Estimates, from a fitted model

# ML-estimated band-gap energy [eV]; ML-estimated Debye θ [kelvins]; ML-estimated thermal conductivity [W/(m K)]; ML-estimated incompressibility [GPa]; ML-estimated formation enthalpy [eV/atom]
VSeS0.05O4.95, 2.30 362 2.36 38 -1.6
Zn0.86Cu0.14O, 2.85 399 10.9 140 -1.7
Y2NbAgSe2O10, 3.25 346 1.06 72 -2.3
LiSe2AsO7, 4.72 341 2.17 38 -1.3
Na3Co2SbO5.9S0.1, 2.34 445 2.31 100 -1.7
Fe1.8Co0.2O3, 2.05 568 8.4 210 -1.7
La0.46Tb0.54H3, 2.22 401 3.55 73 -0.62
V3SbPb3O12, 2.63 279 1.16 57 -2.0
TlPbBr3, 2.84 109 0.269 19 -1.0
Cu0.378Ag0.042Bi2Se3, 0.64 159 0.63 43 -0.32
Ba0.9Sr0.1YCuSe3, 2.00 232 1.20 50 -1.8
RbCuHfS3, 1.62 235 1.05 44 -1.5
rhombohedral F3O4Sn3V (R3, #146), 2.40 242 1.34 29 -2.2
Fe5CuO6, 1.48 456 3.96 160 -1.4
Sb3NaMgS6, 1.83 232 0.92 30 -0.68
Cs5Nb2Te0.8S3.2Cl9, 2.16 148 0.426 14 -1.7
EuMnSnSe4, 1.53 187 0.95 37 -1.1
YHo3C4S12, 2.63 273 1.26 54 -1.1
Gd2Se0.15O2.85, 4.79 368 3.34 130 -3.8
RbDy0.5Pr0.5Te4, 0.88 170 0.81 30 -1.1
Na0.08K0.92TbS2 (R-3m), 3.70 291 2.87 46 -2.1
ZnTi2(AsO5)2 (P21/c), 3.20 480 2.73 100 -2.2
La0.9Lu0.1Br3 (P63/m), 5.28 177 0.79 30 -2.3
Ca0.7CdBi3.3Pb2Se9, 0.59 177 0.53 47 -0.53
RbVI0.09Br2.91, 2.54 153 0.79 19 -1.6
Sn3Hf2S9, 1.48 227 2.19 32 -1.1
Cs2AgBiBr3.6I2.4, 2.15 127 0.305 21 -1.2
SnHf0.32Ti0.68S3, 0.96 241 0.92 31 -1.1
SrSi2S4, 3.79 305 1.88 37 -1.3
Cs0.3Rb0.7InTe2, 1.86 127 0.63 15 -0.8
Cs2Mo3WO12, 2.46 263 1.59 47 -2.2
Na4SrF6, 10.25 409 3.65 46 -3.3